Estimated by a model fitted to DFT

crystal  case  method  diffusion barrier [eV]
YOF  mobile interstitial C [0], rhombohedral  estimated r2SCAN  2.16